formula & space group & case & functional & ionization potential (IP) [eV] \\
\hline
orthorhombic Li$_{2}$Fe$_{2}$Mo$_{3}$O$_{12}$ & Pbcn & (1 1 0) facet, from the bulk band edges & ML-r2SCAN+U & 6.1 \\
hexagonal LiCuAl$_{2}$O$_{4}$ & P$\bar{6}$m2 & (20$\bar{2}$1) facet, from the bulk band edges & ML-r2SCAN & 4.4 \\
hexagonal Ca$_{3}$GaN$_{3}$ & P6$_{3}$/m & (10$\bar{1}$1) facet, from the bulk band edges & ML-r2SCAN & 3.0 \\
orthorhombic SrLuCuSe$_{3}$ & Cmcm & (0 1 1) facet, from the bulk band edges & ML-r2SCAN & 5.4 \\
CsK3Mg4H12 & P2/c & (100) surface, from the bulk band edges & ML-r2SCAN & 3.9 \\
monoclinic CsMoHP$_{2}$O$_{9}$ & P2$_{1}$/c & (1 0 0) facet, from the bulk band edges & ML-HSE06 & 8.5 \\
triclinic Ba$_{2}$GeSb$_{6}$O$_{13}$ & P$\bar{1}$ & (1 1 1) facet, from the bulk band edges & ML-HSE06 & 5.8 \\
orthorhombic Ca$_{2}$HfO$_{4}$ & Pbam & (0 4 1) facet, from the bulk band edges & ML-r2SCAN & 5.2 \\